Machine-learning estimates, not calculations

With estimated r²SCAN+rVV10, we obtain for Bi2Te2S(0001) with a Tm2O2S(01-11) overlayer a work of separation of 0.31 J/m².
Calculations on Fm-3m Cu(111) on Fm-3m Mg2Ge(110) with estimated r²SCAN+rVV10 (remark: this method failed a lab check: work of separation) yield a work of separation of 2.17 J/m².
With estimated r²SCAN+rVV10, we obtain for Hf3Si2(100) with an YZn(110) overlayer a work of separation of 2.67 J/m².
Calculations on SrSe(100) with a LaRh(010) overlayer with estimated r²SCAN+rVV10 (remark: this method failed a lab check: work of separation) yield a work of separation of 0.62 J/m².